a-Si₀.₈Y₀.₂O₁.₄₂₉N₀.₃₁₄ by an ML model of a learned potential -> mass per unit volume 3.0 g/cc
amorphous Se55Y38Ta7 oxynitride with 36% N by an ML model of a learned potential -> mass per unit volume 4.9 g/cc
a-As₁₁Se₇₃S₁₆ by an ML model of a learned potential -> mass per unit volume 3.8 g/cc
a-(Ga₂O₃)₀.₅₂(La₂O₃)₀.₄₈ by an ML model of a learned potential -> mass per unit volume 5.3 g/cc
a-Si₀.₄₇Sr₀.₃₄Ta₀.₁₉O₁.₁₇N₀.₃₉ by an ML model of a learned potential -> mass per unit volume 4.4 g/cc
a-Si₀.₈₂Sc₀.₁₄Y₀.₀₄O₀.₉₇₅N₀.₆₂₃ by an ML model of a learned potential -> mass per unit volume 2.9 g/cc
amorphous S75Al18Ti7 oxynitride with 22% N by an ML model of a learned potential -> mass per unit volume 3.0 g/cc
amorphous Ge30Si12Se58 by an ML model of a learned potential -> mass per unit volume 4.1 g/cc
amorphous As12Ga15Te42S31 by an ML model of a learned potential -> mass per unit volume 4.6 g/cc
amorphous Si64Al31Ti5 oxynitride with 24% N by an ML model of a learned potential -> mass per unit volume 2.6 g/cc
a-(Y₂O₃)₀.₄₆₈(Al₂O₃)₀.₃₃₃(SiO₂)₀.₁₉₈ by an ML model of a learned potential -> mass per unit volume 4.2 g/cc
amorphous Y69Ti24Ta7 oxide by an ML model of a learned potential -> mass per unit volume 5.1 g/cc
a-(Y₂O₃)₀.₃₇₉(Al₂O₃)₀.₂₃₄(TeO₂)₀.₃₈₇ by an ML model of a learned potential -> mass per unit volume 4.6 g/cc
amorphous Si87Al13 oxynitride with 30% N by an ML model of a learned potential -> mass per unit volume 2.6 g/cc
amorphous Si22.5Ta7.2Y2.9O67.4 by an ML model of a learned potential -> mass per unit volume 3.5 g/cc
amorphous Se50Y43Ti7 oxynitride with 19% N by an ML model of a learned potential -> mass per unit volume 4.6 g/cc
amorphous Si81Al13La6 oxide by an ML model of a learned potential -> mass per unit volume 2.5 g/cc
a-Ge₂₃As₂₃Se₅S₄₉ by an ML model of a learned potential -> mass per unit volume 3.2 g/cc
a-Ga₇Sb₅₂Te₁₈Se₂₃ by an ML model of a learned potential -> mass per unit volume 5.7 g/cc
a-Ge₂₁As₁₈S₆₁ by an ML model of a learned potential -> mass per unit volume 2.7 g/cc
amorphous As76Al20Y4 oxide by an ML model of a learned potential -> mass per unit volume 3.4 g/cc
amorphous Sb38Mg11Te45Se6 by an ML model of a learned potential -> mass per unit volume 5.6 g/cc
a-Si₀.₄₃Sr₀.₃₂Al₀.₂₅O₀.₈₂₇N₀.₄₈₆ by an ML model of a learned potential -> mass per unit volume 3.4 g/cc
a-As₂₅S₇₅ (at.%) by an ML model of a learned potential -> mass per unit volume 2.6 g/cc
a-Ga₁₀As₂₆Sb₁₀S₅₄ by an ML model of a learned potential -> mass per unit volume 3.5 g/cc
a-As₁₈Sb₆Te₃₃S₄₃ by an ML model of a learned potential -> mass per unit volume 4.2 g/cc
amorphous La49Al38As13 oxide by an ML model of a learned potential -> mass per unit volume 4.9 g/cc
a-Ge₂₄Si₁₃Sb₂₆Te₃₇ by an ML model of a learned potential -> mass per unit volume 5.2 g/cc
a-Si₀.₆₇Mg₀.₃₃O₀.₉₆N₀.₄₇₃ by an ML model of a learned potential -> mass per unit volume 2.7 g/cc
a-Ge₂₄S₇₆ by an ML model of a learned potential -> mass per unit volume 2.3 g/cc
a-(SiO₂)₀.₈₃₇(Al₂O₃)₀.₁₀₅(Ta₂O₅)₀.₀₅₈ by an ML model of a learned potential -> mass per unit volume 2.7 g/cc
amorphous In52Si48 oxide by an ML model of a learned potential -> mass per unit volume 3.7 g/cc